Surrogate-model predictions

Formula; Functional; Remark; Work of separation [J/m2]
Al5C3N (0001)/Rb2Se (111) stack; ML-predicted r2SCAN+rVV10; -; 0.25
VN (100)/LaOS (110) stack; ML-predicted r2SCAN+rVV10; this method failed a lab check: work of separation; 0.83
ZnTe (110)/Lu2Sn2O7 (110) stack; ML-predicted r2SCAN+rVV10; -; 0.48
Fm-3m HoTe(100) on I-43d Cu15Si4(100); ML-predicted r2SCAN+rVV10; -; 1.76
Fm-3m Cu(111) on Pm-3m Pd3Sn(110); ML-predicted r2SCAN+rVV10; -; 3.09
Mo3Ge (110)/Tb (10-11) stack; ML-predicted r2SCAN+rVV10; -; 3.79
P63/mmc Ti2AlN(10-10) on P63/mmc Hf(10-10); ML-predicted r2SCAN+rVV10; -; 2.8
CoAl(110) on BaO-ended BaTiO3(001) (cubic perovskite structure); ML-predicted r2SCAN+rVV10; this method failed a lab check: a work of adhesion's change between two substrates; 0.81
Ca(001) on TaN-ended Ta2N(10−11) (ε-Fe2N structure); ML-predicted r2SCAN+rVV10; this method has passed no lab check, and failed one on pairs that react; 1.91
TaB2 (0001)/CoSn (10-10) stack; ML-predicted r2SCAN+rVV10; -; 4.41
Pm-3m SrTiO3(110) on I-4 Cu2ZnSnSe4(100); ML-predicted r2SCAN+rVV10; -; 0.35
AlO2H (100)/PbS (100) stack; ML-predicted r2SCAN+rVV10; -; 0.43
Ir(111) on HfO2(001) (tetragonal zirconia structure); ML-predicted r2SCAN+rVV10; this method failed a lab check: a work of adhesion's change between two substrates; 1.46
NbP (001)/YPd3 (100) stack; ML-predicted r2SCAN+rVV10; -; 4.14
TaB (010)/SrCl2 (110) stack; ML-predicted r2SCAN+rVV10; this method failed a lab check: work of separation; 0.94
Ti2AlN (0001)/SrPd5 (10-10) stack; ML-predicted r2SCAN+rVV10; -; 4.98
TaN (10-10) [P-6m2]/V5Si3 (100) stack; ML-predicted r2SCAN+rVV10; -; 3.8
Hf5Te4 (110)/ZrRu (110) stack; ML-predicted r2SCAN+rVV10; -; 1.96
I4/mcm Hf2Si(211) on Fm-3m Ag(110); ML-predicted r2SCAN+rVV10; -; 2.49
BiI3 (0001)/cubic ZnS (100) stack; ML-predicted r2SCAN+rVV10; -; 0.3
CuAu (101) on top of Ta3N5 (011); ML-predicted r2SCAN+rVV10; this method failed its lab check; 1.3
HfO2 (010) [Pbca]/BaSnF6 (10-10) stack; ML-predicted r2SCAN+rVV10; -; 1.55
PtTe (0001)/AuSn (0001) stack; ML-predicted r2SCAN+rVV10; -; 1.06
Sr2Nb2O7 (010)/ZnAl2S4 (110) stack; ML-predicted r2SCAN+rVV10; -; 0.7